| formula | symmetry | theory | B/G |
|---|---|---|---|
| YBSe3 | Pna21 | ML-r²SCAN | 2.12 |